Estimated by a model fitted to DFT

{"formula": "α-Al2O3", "case": "As-on-O substitution immediately neighbouring one Ca atom in place of a host Al atom", "xc": "ML-HSE06", "complex binding energy for total charge +4 [eV]": 4.05}
{"formula": "HfO2", "sg": "Pca21", "case": "lanthanum replacing a hafnium atom paired with a silicon atom occupying an oxygen site", "xc": "ML-estimated HSE06", "binding energy evaluated at mid-gap [eV]": 0.85}
{"formula": "4H-SiC", "sg": "P63mc", "case": "interstitial Li atom directly beside S substituting for C", "xc": "ML-estimated HSE06", "neutral complex dissociation energy [eV]": 1.13}
{"formula": "monoclinic ZrO2", "sg": "P21/c", "case": "Y substituting for Zr next to an O_i interstitial", "xc": "ML-predicted HSE06", "energy gain upon Y_Zr(-1) + O_i(0) → Y_Zr–O_i(-1) [eV]": 0.28}